Tl2Ba2GeSe5 [Immm]
functional: ML-r2SCAN
estimated band gap with spin-orbit coupling: 0.87 eV

tetragonal NbTaAg<sub>2</sub>O<sub>6</sub> [No. 123]
functional: ML-r2SCAN shifted to the HSE06 gap
birefringence at 589 nm: 0.0041